crystal; theory; remark; predicted Tauc gap [eV]
a-AlBOxNy (Al:B = 56:44, O:N = 74:26); ML-r²SCAN with HSE06's shift; "a learned potential made the glass; this method failed a lab check"; 5.39
a-P14Se45Sr28Te13; ML-r²SCAN with HSE06's shift; "a learned potential made the glass; this method failed a lab check"; 1.87
a-Ge49S18Sb33; ML-r²SCAN with HSE06's shift; "a learned potential made the glass; this method failed a lab check"; 0.27
a-Ta0.56Ti0.31Bi0.13O2.215; ML-r²SCAN with HSE06's shift; "a learned potential made the glass; this method failed a lab check"; 4.19